| Crystal | Symmetry | System | Functional | Ionization energy [eV] |
|---|---|---|---|---|
| GaCdZnO2(PO4) | Pnma | (301) surface plane | ML-DFT (PBEsol) | 6.7 |
| IVO4 | C2/c | (010) surface | ML-r2SCAN meta-GGA | 6.7 |
| GaHf2TaO8 | Imm2 | (010) surface plane | ML-r2SCAN meta-GGA | 7.8 |
| Sr3ZnGe2O8 | P-3m1 | (10-11) surface plane | ML-r2SCAN meta-GGA | 5.0 |
| KCuHgSiTe4 | P3_1 | (10-10) surface plane | ML-r2SCAN+rVV10 | 4.4 |
| La2O3 | P-3m1 | (0001) surface | ML-r2SCAN meta-GGA | 5.6 |
| Sb2SeO2 | C2/m | (100) surface plane | ML-r2SCAN+rVV10 | 5.3 |
| YAlN2 | Pmc2_1 | (010) surface plane | ML-r2SCAN+rVV10 | 3.1 |
| SrMgZn2C4N8 | P-1 | (1-10) surface | ML-r2SCAN meta-GGA | 5.6 |
| Y3O2F5 | Pnma | (001) surface | ML-r2SCAN meta-GGA | 6.8 |
| MgWO4 | F-43m | (110) surface plane | ML-r2SCAN meta-GGA | 8.1 |
| KBaHgAs | P4/nmm | (101) surface plane | ML-r2SCAN meta-GGA | 2.7 |
| Ti10Be9Co6O35 | P21 | (001) surface | ML-r2SCAN meta-GGA | 5.1 |
| Sc4Se3SCl4 | P2_1/m | (001) surface plane | ML-r2SCAN+D4 | 6.6 |
| CClF | Pnma | (100) surface plane | ML-r2SCAN meta-GGA | 7.6 |
| CaMg14MnO16 | P4/mmm | (112) surface plane | ML-r2SCAN+U | 3.5 |
| Na2Li2SiGeF12 | P312 | (10-10) surface | ML-r2SCAN+rVV10 | 9.0 |
| ZrSi2S6 | C2/c | (20-1) surface plane | ML-r2SCAN+rVV10 | 6.5 |
| Lu2Mg3CoAgO8 | P-1 | (010) surface plane | ML-r2SCAN+U+rVV10 | 4.9 |
| CaTiTeO6 | P312 | (0001) surface plane | ML-r2SCAN meta-GGA | 5.7 |
| Na5BaBr7 | Cmcm | (010) surface plane | ML-r2SCAN+rVV10 | 6.6 |
| Ba2ZnAs2 | Cmc2_1 | (130) surface plane | ML-r2SCAN meta-GGA | 2.9 |
| K5InBr4Cl4 | Fmm2 | (111) surface plane | ML-r2SCAN meta-GGA | 6.2 |
| KCaPSe4 | P-1 | (001) surface plane | ML-r2SCAN+rVV10 | 4.7 |
| Ce2CO2 | P-3m1 | (0001) surface plane | ML-r2SCAN+rVV10 | 4.3 |
| Cd2CP2O6Cl2·5H2O | P-1 | (001) surface plane | ML-r2SCAN+rVV10 | 7.3 |
| Ba3(PSe4)(PGa4) | P-1 | (100) surface | ML-r2SCAN+rVV10 | 4.0 |
| CsMn4TlBr10 | I4/mcm | (102) surface | ML-r2SCAN+rVV10 | 6.1 |
| Mg5C4Te | Cmc2_1 | (510) surface plane | ML-r2SCAN meta-GGA | 3.9 |
| K2HgSnTe4 | I-4 | (100) surface plane | ML-r2SCAN meta-GGA | 5.5 |
| KTl3Cr2O8 | P-3m1 | (01-13) surface plane | ML-r2SCAN meta-GGA | 6.0 |
| Sc2ON2 | Pn-3 | (111) surface plane | ML-r2SCAN meta-GGA | 4.4 |